Crystal, Method, Interfacial energy per unit area (γ_int) [J/m2]
interface between YRh5 and Si(100), ML-r2SCAN meta-GGA, -3.10
Mo3Ga on GaN(0001), ML-r2SCAN meta-GGA, 2.00
Nb3Ga on AlP(001), ML-r2SCAN meta-GGA, 0.55
"interface between Pd and Si(100), with S segregated at the interface", ML-r2SCAN meta-GGA, -3.56
Mg on 6H-SiC(000-1), ML-r2SCAN meta-GGA, 1.08
interface between Nb3Ga and CdS(0001), ML-r2SCAN meta-GGA, -0.20
interface between V3B2 and BeTe(001), ML-r2SCAN meta-GGA, 1.94
"NbS on Si(001), with segregated Sb", ML-r2SCAN meta-GGA, 0.70
Gd3Si5 on BP(110), ML-r2SCAN meta-GGA, 0.81
interface between TiGa3 and CdZnTe2(110), ML-r2SCAN meta-GGA, 1.05
TiCu2Al on CdTe(110), ML-r2SCAN meta-GGA, 0.91
interface between CuGa2 and AlSb(110), ML-r2SCAN meta-GGA, 0.69